ML-r²SCAN with spin–orbit coupling gives C18H15NO2 (P-1) a k-linear conduction-band spin-splitting coefficient of 0.0000 eV Å.
ML-r²SCAN shifted to the HSE06 gap gives monoclinic Lu2O2S (C2/c) an α_dir(589 nm) of 0.0 per μm.
ML-DFT-r2SCAN gives monoclinic ScCaAu4 (C2/m) a resistivity–mean free path product (ρλ) of 14.6 ×10⁻¹⁶ Ω m².
ML-DFT-r2SCAN predicts that hexagonal GdRu3Si2 (P6/mmm) has a longitudinal elastic wave velocity (vl) of 5.87 km s⁻¹.
ML-DFT-r2SCAN predicts that tetragonal Sr2AuZn4Si3 (P-4m2) has a daylight transmission at 10 nm thickness of 23.4 %.
ML-DFT-r2SCAN gives tetragonal Sc3Cu2Zn (P4/mmm) an unscreened free-electron (Drude) plasma energy of 4.74 eV.
ML-DFT-r2SCAN predicts that monoclinic Sc4PTe2Se (P2/m) has a density of states at the Fermi level of 0.471 per eV per atom.
ML-DFT-r2SCAN gives triclinic SrMgAl2Bi2O8 (P-1) an infrared intensity IIR of the strongest IR-active phonon of 1295 km/mol.
ML-r²SCAN+rVV10 gives hexagonal BaI2 (at 300 K) a κ-weighted median phonon relaxation time of 2.93 ps.
ML-DFT-r2SCAN predicts that orthorhombic PbS2 (Pnnm) (at 300 K) has a median speed of heat-carrying phonons of 1.59 km s⁻¹.
ML-r²SCAN with spin–orbit coupling predicts that orthorhombic Na2HgS2 (Ibam) has a r²SCAN energy gap with spin-orbit interaction of 1.97 eV.
ML-r²SCAN+rVV10 gives Rb2Hg3Te4 (Pbcn) a phonon free energy Fph(600 K) of -301 meV per atom.